Learned estimates of DFT results.

With ML-HSE06, we obtain for Rb3AgCd2F9 [P-3m1] a predicted energy band gap of 0.2 eV.

Calculations on Na1 Pr1 [I4_1/acd, tetragonal] with ML-HSE06 (remark: 4f levels left out) yield a predicted energy band gap of 0.0 eV.

Calculations on Br6 Ca2 H3 Li3 Mg1 [Cmm2, orthorhombic] with ML-HSE06 yield a predicted energy band gap of 5.3 eV.

With ML-HSE06, we obtain for Au1 Bi1 S2 [Amm2, orthorhombic] a predicted energy band gap of 0.9 eV.

Calculations on C4H10I3NZr [P-1, triclinic] with ML-DD-r2SCANH with spin-orbit coupling yield a predicted energy band gap of 4.1 eV.

With ML-HSE06, we obtain for C2H8AgMoS2O4 [P21/c] a predicted energy band gap of 3.0 eV.

Calculations on Bi2 Cd1 Np3 O15 Rb2 [Imm2, orthorhombic] with ML-HSE06 yield a predicted energy band gap of 2.4 eV.

Calculations on Fe2 N1 Ni1 Zr1 [P4/mmm, tetragonal] with ML-HSE06 yield a predicted energy band gap of 0.0 eV.

Calculations on Si1 Te3 Tl2 [P2_1/c, monoclinic] with ML-HSEsol yield a predicted energy band gap of 1.2 eV.

With ML-GW (G0W0@HSE06), we obtain for Br3 Co2 Tl1 [P-1, triclinic] a predicted energy band gap of 3.3 eV.

Calculations on Cu4 Se4 Zr1 [P-43m, cubic] with an ML model of an optimally tuned hybrid with spin-orbit coupling yield a predicted energy band gap of 2.4 eV.

With ML-HSE06, we obtain for B2 Ba1 O6 Zn2 [P2_12_12_1, orthorhombic] a predicted energy band gap of 5.1 eV.